# Approximate values from a learned model for known or invented materials

compound, symmetry, system, theory, remark, result
B4 Hg1 N4, "P-6m2, no. 187", -, ML-r2SCAN, -, bulk modulus 101 GPa
Al1 O6 Y3, "Cmc21, no. 36", "N_O, in the growth that favours it most", ML-r2SCAN with HSE06 band edges, further charges may be stable, formation energy with Fermi level in mid gap 1.27 eV
(0001)-oriented Be1 Ca1 Si1 surface, "P-6m2, no. 187", -, ML-r2SCAN, -, surface energy 1.24 J/m²
O6 Ta1 Ti1 V1, "P42nm, no. 102", at 300 K, ML-r2SCAN+U, -, isotopically pure lattice thermal conductivity 6.2 W/(m K)
C2 Ce1 O6 Tl1, "C2/c, no. 15", -, ML-HSE06, -, electronic permittivity 3.13
F9 Li1 O2 W2, "P2/c, no. 13", -, ML-r2SCAN+rVV10, -, mean electron mass 22.1 electron masses
"Al-Hf-Si-O-N glass (cation ratio Al:Hf:Si = 46:43:11, N/(N+O) = 0.19)", -, -, ML-r2SCAN with HSE06's shift, a learned potential made the glass; this method failed a lab check, predicted Tauc gap 4.49 eV
M'-type ytterbium orthotantalate, -, -, ML-r2SCAN, -, predicted band gap 0.83 eV
F6 K2 Th1, "P-62m, no. 189", -, ML-HSE06, -, predicted band gap 9.09 eV
C1 Ca1 O5 Si1, "C2/c, no. 15", Pm_Ca, ML-DD-RSH-CAM, further charges may be stable; 4f levels left out, transition level above valence band (+1/0) 7.46 eV
"ScS (100)/GaSb (100), coincidence cell 2", -, -, ML-r2SCAN+rVV10 with HSE06 band edges, this method failed a lab check, electron barrier 0.51 eV
solid solution of gold in tantalum at a temperature of 750 K, -, -, ML-r2SCAN, -, free energy of segregation to grain boundaries -0.53 eV
F7 Sb2 Se1 Sm1, "F222, no. 22", -, ML-r2SCAN, -, static permittivity 16.6
Ca2 O5 Sr2, "Pbam, no. 55", "V_Sr^{0}, Sr-rich", ML-r2SCAN, -, defect formation energy 7.73 eV
Ag1 Au3, "Pm-3m, no. 221", "Au hopping between interstitial positions, path: the easiest", ML-r2SCAN on a learned potential's paths, -, migration barrier 0.17 eV
BaZrO3 (100)/cubic CuI (110) interface, -, -, ML-r2SCAN+rVV10 with HSE06 band edges, -, valence offset (film less substrate) -1.79 eV
Bi2Al4S9, Pbam, (001) surface, ML-RPBE, -, adsorption energy of OH by RPBE 1.00 eV
CuC10N2H6Br6, P-1, -, ML-r2SCAN+rVV10, without LO-TO splitting, top optical phonon 3080 cm⁻¹
amorphous Al69Hf24C7 oxide, -, -, ML-r2SCAN, a learned potential made the glass, static dielectric constant 10.9
Fe (110) on top of ZrO2 (100) (polar orthorhombic hafnia structure), -, -, ML-r2SCAN+rVV10, this method failed a lab check, work of separation 1.93 J/m²
ZrCu2ZnSi, P4/mmm, -, ML-r2SCAN, -, bulk modulus 139 GPa
1L SnS in contact with Ru (0001), -, -, ML-r2SCAN+rVV10 with HSE06 band edges, this method failed a lab check, electron barrier 0.82 eV
Al1 Ca3 Cd1 Mg1 Sb1 Se5, "R3m, no. 160", -, ML-r2SCANh, -, static permittivity 10.8
CuAl2 (110)/CuCl (110), -, -, ML-r2SCAN+rVV10 with HSE06 band edges, this method failed a lab check, electron barrier 1.34 eV
Ac2 H1 O2 P1, "Cmcm, no. 63", -, ML-r2SCAN+D4, -, shear modulus 39.5 GPa
solid solution of tantalum in nickel at a temperature of 550 K, -, -, ML-r2SCAN, -, free energy of segregation to grain boundaries -0.51 eV
MgSiTaOx glass (Mg:Si:Ta = 52:43:5), -, -, ML-HSE06, a learned potential made the glass, predicted gap with tail states 5.37 eV
Mg2 Si2 Sr1, "I4/mmm, no. 139", "pair of Si_Mg and Mg_Si antisite defects, charge: 0", ML-r2SCAN, -, energy to exchange two nearby atoms 1.92 eV
(100)-oriented B1 In2 P6 surface, "Fm-3m, no. 225", -, ML-r2SCAN, -, surface energy 0.33 J/m²
Pd2 Pt8 Zn1, "C2/m, no. 12", -, ML-HSE06, -, predicted band gap 0.00 eV
SiAlKOx glass (Si:Al:K = 51:34:15), -, -, ML-r2SCAN+rVV10, a learned potential made the glass, Young's modulus 61 GPa
Cr in Pt at 600 K, -, -, ML-r2SCAN, -, free energy of segregation to grain boundaries 0.07 eV